Al2O3(100) (C2/m)/RuO2(100) (P4_2/mnm) junction; ML-r²SCAN+rVV10 (remark: this method failed a lab check); W_sep 1.0 J m⁻²
ZrC(100) (Fm-3m)/ScPdSb(110) (F-43m) junction; ML-r²SCAN+rVV10 (remark: this method failed a lab check); W_sep 1.6 J m⁻²
Ni3Sn4(100) (C2/m)/Al(100) (Fm-3m) junction; ML-r²SCAN+rVV10 (remark: this method failed a lab check); W_sep 3.0 J m⁻²
I4/mmm In(101) on Pm-3m CsPbF3(100), fit 2; ML-r²SCAN+rVV10 (remark: this method failed a lab check); W_sep 0.3 J m⁻²
Pr2O2Se(0001) (P-3m1)/TeO2(100) (P4_12_12) junction; ML-r²SCAN+rVV10 (remark: this method failed a lab check); W_sep 0.7 J m⁻²
InGaO3(0001) (P6_3/mmc)/BaAgSb(10-10) (P6_3/mmc) junction; ML-r²SCAN+rVV10 (remark: this method failed a lab check); W_sep 0.8 J m⁻²
CuTe(001) (Pmmn)/PbZrO3(001) (Pbam) junction; ML-r²SCAN+rVV10 (remark: this method failed a lab check); W_sep 0.4 J m⁻²
P63/mmc WB2(0001) on R3m BaTiO3(11-20); ML-r²SCAN+rVV10 (remark: this method failed a lab check); W_sep 2.1 J m⁻²